Within ML-r²SCAN with HSE06 band edges, Hf2Si on β-Ga2O3(100) (remark: this method failed a lab check) is found to have an electron injection barrier of 0.07 eV.
HfTiO4 in P2_1/c was studied in ML-r2SCAN, where its low-frequency dielectric constant equals 88.
The (0 1 0) face of Bi7MoSi8O28 in P1 (from the bulk band edges) was studied in ML-r2SCAN, where its valence band maximum below the vacuum level equals 4.92 eV.
Within ML-HSE06 with spin–orbit coupling, the interface of In0.25Ga0.75As0.1875Sb0.8125 with AlSb0.3125As0.6875 grown on Zn0.375Cd0.625Se(001) (remark: this method failed a lab check) is found to have a VBO (In0.25Ga0.75As0.1875Sb0.8125 relative to AlAs0.6875Sb0.3125) of 0.90 eV.
Ca3Mg in I4/mmm was studied in ML-r2SCAN, where its E_f equals -0.01 eV atom⁻¹.
The (001) surface of LiBaCu2Te4 in I4mm was studied in ML-PBEsol, where its γ_surf equals 0.35 J m-2.
distrontium germanide (100) covered by thallium indium disulfide (0001) was studied in ML-r²SCAN+rVV10 with HSE06 band edges, where its VBO (TlInS2 relative to Sr2Ge) equals -0.89 eV.
Within ML-r²SCAN+rVV10, GaI2 in Pnna is found to have an electron effective mass m* of 0.73 mₑ.
Within ML-r²SCAN+rVV10 with HSE06 band edges, I4/mmm WSi2(001) on F-43m ZnS(100) (remark: this method failed a lab check) is found to have an electron injection barrier of 1.64 eV.
glassy MgSiON (22.1 at.% Mg, 21.2 at.% Si, 40.8 at.% O and 15.9 at.% N) was studied in ML-r2SCAN (remark: a learned potential made the glass), where its formation energy per atom (ΔE_f) equals -2.37 eV atom⁻¹.
A thulium-on-zinc substitution in Mg3ZnTe4 in P-43m was studied in ML-r²SCAN+rVV10 with HSE06 band edges (remark: further charges may be stable; 4f levels left out), where its (+/0) CTL above the VBM equals 2.68 eV.
the interface of Ga0.8125In0.1875N with Mg0.25Cd0.25Zn0.5O grown on GaN(10−10) was studied in ML-HSE06 with spin–orbit coupling (remark: this method failed a lab check), where its VBO (In0.1875Ga0.8125N relative to Mg0.25Cd0.25Zn0.5O) equals 0.27 eV.
Within ML-r2SCAN, the (1 0 0) face of Sc13Ge3Te14 in Cmcm is found to have a WF of 4.17 eV.
Within an ML model of a dielectric-dependent hybrid with spin–orbit coupling, the interface of β-Ga1.25Al0.75O3 with β-Ga0.5Al1.5O3 grown on β-In0.5Ga1.5O3(010) (remark: this method failed a lab check) is found to have a CBO (β-Al1.5Ga0.5O3 relative to β-Al0.75Ga1.25O3) of 0.64 eV.
Within ML-r²SCAN with HSE06 band edges, N on Cu's site in C14H8CuN8 in Cc (remark: further charges may be stable) is found to have a (0/−) CTL above the VBM of 2.70 eV.
HfNi6Sb in P4/mmm was studied in ML-r2SCAN, where its estimated bandgap energy equals 0.00 eV.
Within ML-r²SCAN+rVV10, glassy N:H (48 at.% H, 1.737 g/cm3) (remark: a learned potential made the glass) is found to have a formation energy per atom (E_form) of -0.24 eV atom⁻¹.
Within ML-r2SCAN, NiPt4Cu3 in R32 is found to have a plasma frequency of 4.48 eV.
Cs3LiAu2Cl8 in I4/mmm was studied in ML-GW (G0W0 from r²SCAN), where its estimated bandgap energy equals 1.68 eV.
Within ML-r²SCAN+rVV10 with HSE06 band edges, indium nitride (11-20) covered by AlInN2(010) [wurtzite (10-10)], fit 2 is found to have a VBO (AlInN2 relative to InN) of -0.30 eV.
A neutral Ni vacancy in Th18Sc8Ni3C4 in R3 (Ni-rich) was studied in ML-r2SCAN, where its E_f equals 1.47 eV.
An arsenic-on-sulfur substitution in MgBe2S3 in Cc was studied in an ML model of the study of a defect (r²SCAN, against HSE06's band edges) (remark: further charges may be stable), where its defect formation energy for a midgap Fermi level, minimized over the allowed atomic chemical potentials equals 1.24 eV.
Sr3W2O9 in R-3c was studied in ML-r2SCAN, where its orientation-averaged linear expansion coefficient α(300 K) equals 18.3 ×10⁻⁶ K⁻¹.
molybdenum(110) deposited on indium tantalate (010) was studied in ML-r²SCAN+rVV10 with HSE06 band edges, where its electron injection barrier equals 1.18 eV.